Rough figures, taken from calculations and perturbed at random

compound	symmetry	case	theory	remark	result
m-hafnium oxide	-	Al$_{Hf}$–Si$_{Hf}$ pair	approximate HSE	the host may rearrange around Al_Hf–Si_Hf(+1)	transition level above valence band (+1/0) 0.12 eV
bixbyite In2O3	Ia-3	F on O's site next to Si on In's site	approximate HSE	-	binding energy (positive if they attract) (between neutral defects) 0.54 eV
beta-gallium oxide	C2/m	Be$_{Ga}$–N$_{O}$ pair	approximate HSE	Be_Ga–N_O(+6) has rearranged away from the named sites; the host may rearrange around Be_Ga–N_O(+6); Be_Ga–N_O(+6) may not be converged	binding energy (positive if they attract) (Be_Ga(+1) + N_O(+4) + h⁺ → Be_Ga–N_O(+6)) 2.9 eV
rhombohedral lanthanum aluminate	-	Si$_{Al}$–V$_{La}$ pair	approximate HSE	-	transition level above valence band (-1/-2) 1.04 eV
theta-alumina	-	Si$_{Al}$–V$_{O}$ pair	approximate HSE	-	transition level above valence band (0/-1) 6.12 eV
wurtzite beryllium oxide	P6$_{3}$mc	Li$_{Be}$–V$_{Be}$ pair	approximate HSE	Li_Be–v_Be can rearrange into a lower defect	binding energy (positive if they attract) (Li_Be(-1) + v_Be(+1) → Li_Be–v_Be(0)) 0.88 eV
CaF2	Fm-3m	La on Ca's site next to Na on Ca's site	approximate HSE	-	binding energy (positive if they attract) (La_Ca(0) + Na_Ca(-1) → La_Ca–Na_Ca(-1)) 0.05 eV
diamond (carbon)	-	S$_{C}$–C$_{i}$ pair	approximate HSE	-	transition level above valence band (+2/+1) 0.07 eV
rutile TiO2	P42/mnm	Mg on Ti's site	approximate HSE	sensitive to the host's soft mode	transition level above valence band (0/-2) 0.3 eV
CuAu-I ordered InGaAs$_{2}$	P$\bar{4}$m2	V$_{As}$–V$_{Ga}$ pair, modeled as an ordered alloy	approximate HSE	v_Ga can rearrange into a lower defect	binding energy (positive if they attract) (v_As(+1) + v_Ga(-3) → v_As–v_Ga(-2)) 1.83 eV
magnesium oxide	-	Sc$_{Mg}$–Ti$_{Mg}$ pair	approximate HSE	-	binding energy (positive if they attract) (between neutral defects) 0.57 eV
silicon carbide	P6$_{3}$mc	migration of the Ni interstitial, 4H, q = 0	approximate HSE	-	migration barrier (within the (0 0 1) plane) 2.01 eV
rutile germanium dioxide	P4$_{2}$/mnm	Ga$_{Ge}$–N$_{O}$ pair	approximate HSE	-	binding energy (positive if they attract) (Ga_Ge(-1) + N_O(0) → Ga_Ge–N_O(-1)) 0.09 eV
m-zirconia	-	Cl$_{O}$–O$_{i}$ pair	approximate HSE	Cl_O–O_i(+5) has rearranged away from the named sites; the host may rearrange around Cl_O–O_i(+5); Cl_O–O_i(+5) may not be converged; Cl_O–O_i(+3) has rearranged away from the named sites	transition level above valence band (+5/+3) 0.26 eV
WSe2	P63/mmc	N migration by the vacancy mechanism, bulk 2H, on Se's site, paired with a vacancy of Se, charge -1	approximate HSE	-	migration barrier (within the (0 0 1) plane) 2.6 eV
AlN	P63mc	Co migration by the interstitial mechanism, wurtzite, charge 0, unpaired electrons: 1	approximate r²SCAN	The lowest form's or the saddle's largest moves, in the smaller cell and then in HSE06, add up to over 0.8 Å, so HSE06's value is less sure	migration barrier (within the (0 0 1) plane) 0.61 eV
beta-silicon nitride	-	Ge$_{Si}$–V$_{N}$ pair	approximate HSE	-	binding energy (positive if they attract) (Ge_Si(0) + v_N(-2) → Ge_Si–v_N(-2)) 1.44 eV
gallium nitride	-	Cd$_{Ga}$–Li$_{Ga}$ pair	approximate HSE	the host may rearrange around Cd_Ga–Li_Ga(0)	binding energy (positive if they attract) (between neutral defects) 1.43 eV
cubic yttrium oxide	Ia$\bar{3}$	Al$_{Y}$–V$_{O}$ pair	approximate HSE	-	binding energy (positive if they attract) (Al_Y(-1) + v_O(-1) → Al_Y–v_O(-2)) 0.91 eV
HfZrO4	Pc	Sc on Hf's site next to Y on Zr's site, an ordered alloy	approximate HSE	the host may rearrange around Sc_Hf–Y_Zr(+1)	transition level above valence band (+1/0) 0.8 eV
cubic Sc2O3	Ia-3	F on O's site next to Si on Sc's site	approximate HSE	-	binding energy (positive if they attract) (F_O(+1) + Si_Sc(-1) → F_O–Si_Sc(0)) 1 eV
zinc oxide	-	Mg$_{Zn}$–N$_{O}$ pair	approximate HSE	the host may rearrange around Mg_Zn–N_O(+3); the host may rearrange around N_O(+3)	binding energy (positive if they attract) (Mg_Zn(0) + N_O(+3) → Mg_Zn–N_O(+3)) -0.44 eV
zircon-type ZrSiO$_{4}$	-	F$_{O}$–N$_{O}$ pair	approximate HSE	-	binding energy (positive if they attract) (F_O(+1) + N_O(0) → F_O–N_O(+1)) 0.24 eV
silicon	-	As$_{Si}$–Zn$_{Si}$ pair	approximate HSE	-	binding energy (positive if they attract) (As_Si(+1) + Zn_Si(-2) → As_Si–Zn_Si(-1)) 1.15 eV